Crystal & Method & Remark & Electron barrier [eV] \\
\hline
trigonal Ta2N(0001) on top of tetragonal SrHCl(001) & ML-r2SCAN+rVV10 with HSE06 band edges & this method failed a lab check & 1.39 \\
cubic Pt(111) on top of cubic ErAuSn(110) & ML-r2SCAN+rVV10 with HSE06 band edges & this method failed a lab check; 4f levels left out & 0.10 \\
cubic PrMg(110) on top of cubic AlSb(100) & ML-r2SCAN+rVV10 with HSE06 band edges & this method failed a lab check; 4f levels left out & 0.81 \\
Fm-3m Pd(111) on P21/c Sr2B2O5(001) & ML-r2SCAN+rVV10 with HSE06 band edges & this method failed a lab check & 3.12 \\
cubic MgPd(110) on top of orthorhombic AgCuS(110) & ML-r2SCAN+rVV10 with HSE06 band edges & this method failed a lab check & 0.46 \\
Pnma Ni3B(001) on C2/m Al2O3(100) & ML-r2SCAN+rVV10 with HSE06 band edges & this method failed a lab check & 2.56 \\
orthorhombic YGe3(010) on top of tetragonal PdSe(001) & ML-r2SCAN+rVV10 with HSE06 band edges & this method failed a lab check & 0.07 \\
tetragonal In(101) on top of orthorhombic Bi2SiO5(100) & ML-r2SCAN+rVV10 with HSE06 band edges & this method failed a lab check & 0.75 \\
cubic Co(100) on top of cubic AlSb(100) & ML-r2SCAN+rVV10 with HSE06 band edges & this method failed a lab check & 1.24 \\
Pm-3m VTc(111) on R-3m Bi2Te3(0001) & ML-r2SCAN+rVV10 with HSE06 band edges & this method failed a lab check & -0.65 \\
Fm-3m CoSi2(111) on Ibam SiSe2(110) & ML-r2SCAN+rVV10 with HSE06 band edges & this method failed a lab check & 0.84 \\
cubic PtSn2(110) on top of TiO2(112) (I41/amd) & ML-r2SCAN+rVV10 with HSE06 band edges & this method failed a lab check & 0.21 \\
cubic V3Sn(100) on top of tetragonal RuIn3(001) & ML-r2SCAN+rVV10 with HSE06 band edges & this method failed a lab check & 0.35 \\
Pnma Ni2Si(100) on C2/m In2Si2O7(010) & ML-r2SCAN+rVV10 with HSE06 band edges & this method failed a lab check & 1.25 \\
Fm-3m ErSb(100) on Fm-3m CaO(100) & ML-r2SCAN+rVV10 with HSE06 band edges & this method failed a lab check; 4f levels left out & 2.19 \\
Pnma Co2Si(100) on Fm-3m LiCl(100) & ML-r2SCAN+rVV10 with HSE06 band edges & this method failed a lab check & 3.54 \\
monoclinic NbAs2(001) on top of rhombohedral B(11-20) & ML-r2SCAN+rVV10 with HSE06 band edges & this method failed a lab check & 1.84 \\
cubic CuAu3(100) on top of rhombohedral NaErS2(10-14) & ML-r2SCAN+rVV10 with HSE06 band edges & this method failed a lab check; 4f levels left out & 0.96 \\
hexagonal Zn(0001) on top of orthorhombic NdScO3(101) & ML-r2SCAN+rVV10 with HSE06 band edges & this method failed a lab check; 4f levels left out & 2.52 \\
hexagonal Ti2AlC(0001) on top of tetragonal BaTiO3(100) & ML-r2SCAN+rVV10 with HSE06 band edges & this method failed a lab check & 0.06 \\
cubic ScSe(100) on top of orthorhombic InGaN2(010) [wurtzite (10-10)] & ML-r2SCAN+rVV10 with HSE06 band edges & this method failed a lab check & -0.12 \\
cubic Pd(100) on top of GaSe(0001) (P-6m2) & ML-r2SCAN+rVV10 with HSE06 band edges & this method failed a lab check & 0.80 \\
hexagonal PdTe(0001) on top of cubic NaBr(110) & ML-r2SCAN+rVV10 with HSE06 band edges & this method failed a lab check & 2.71 \\
tetragonal Nb3B2(100) on top of cubic BaF2(111) & ML-r2SCAN+rVV10 with HSE06 band edges & this method failed a lab check & 1.95 \\